Q: What does ML-hybrid DFT (HSE06) give for NaHfSe2 in R-3m?
A: The predicted band gap is 0.0 eV.

Task: estimate the ML-hybrid DFT (HSE06) result for Fr2K3ClO6 in C2/m, no. 12.
Answer: predicted band gap 3.1 eV